Surrogate-model predictions

1. α-SnO in P4/nmm, No. 129, C_O–Zn_Sn complex: ML-DFT-HSE06 binding energy (positive if they attract) (C_O(+4) + Zn_Sn(-1) → C_O–Zn_Sn(+3)) 2.77 eV
2. β-Ga2O3 in C2/m, No. 12, S_O–W_Ga complex: ML-DFT-HSE06 binding energy (positive if they attract) (Fermi level at the conduction band's bottom) 0.09 eV
3. 3C-SiC in F-43m, Zr on Si's site next to interstitial K: estimated DFT-HSE06 binding energy (positive if they attract) (Zr_Si(0) + K_i(+1) → Zr_Si–K_i(+1)) 0.26 eV
4. diamond cubic Si, Pd_Si–Pt_Si complex: surrogate DFT-HSE06 binding energy (positive if they attract) (Pd_Si(0) + Pt_Si(+1) → Pd_Si–Pt_Si(+1)) 1.1 eV
5. argutite (GeO2), V_O–Fe_i complex: ML-DFT-HSE06 binding energy (positive if they attract) (Fermi level at the valence band's top) -1.73 eV
6. monoclinic HfO2 in P2_1/c, No. 14, N_O–Sc_Hf complex: ML-DFT-HSE06 binding energy (positive if they attract) (N_O(+4) + Sc_Hf(-1) → N_O–Sc_Hf(+3)) 1.47 eV
7. wurtzite BeO in P6_3mc, No. 186, Cu_Be–Ta_Be complex: estimated DFT-HSE06 binding energy (positive if they attract) (Fermi level at the conduction band's bottom) -0.26 eV
8. h-BN in P63/mmc, P on B's site next to interstitial Be: ML-DFT-HSE06 binding energy (positive if they attract) (P_B(-2) + Be_i(0) → P_B–Be_i(-2)) 3.02 eV
9. 2H-WSe2, In_W–Zr_W complex: estimated DFT-HSE06 binding energy (positive if they attract) (In_W(-2) + Zr_W(-2) → In_W–Zr_W(-4)) -1.6 eV
10. ordered Hf0.5Zr0.5O2 in Pc, No. 7, Sb_Hf–V_Hf complex, alloy with ordered site occupancy: ML-predicted DFT-HSE06 binding energy (positive if they attract) (between neutral defects) 3.11 eV
11. zinc-blende Si0.5Ge0.5, C_Si–Cu_i complex, alloy with ordered site occupancy: surrogate DFT-HSE06 binding energy (positive if they attract) (Fermi level at the valence band's top) 0.21 eV
12. tetragonal rutile SnO2, O_Sn–Co_i complex: surrogate DFT-HSE06 binding energy (positive if they attract) (Fermi level at mid-gap) 1.93 eV
13. wurtzite ZnO in P63mc, Al on Zn's site next to interstitial vanadium (V, which isn't a vacancy): ML-estimated DFT-HSE06 binding energy (positive if they attract) (between neutral defects) -0.67 eV
14. α-quartz SiO2, N_O–Re_Si complex: ML-DFT-HSE06 binding energy (positive if they attract) (between neutral defects) 3.04 eV
15. periclase (MgO), Ga_Mg–Zr_Mg complex: ML-predicted DFT-HSE06 binding energy (positive if they attract) (between neutral defects) 1.17 eV
16. zinc-blende ZnS in F-43m, Ta on Zn's site next to interstitial N: ML-estimated DFT-HSE06 binding energy (positive if they attract) (Ta_Zn(+1) + N_i(0) → Ta_Zn–N_i(+1)) 0.52 eV